Learned estimates of DFT results (not calculations).

Formula; Symmetry; System; Method; Remark; Result
MnSiP5; P1; (1-11) surface; ML-r2SCAN+rVV10; -; surface energy 1.41 J/m2
tin(100) [I4_1/amd]/magnesium tantalate (100) [P4_2/mnm] stack; -; -; ML-r2SCAN+rVV10; this method failed a lab check; work of separation 0.40 J/m2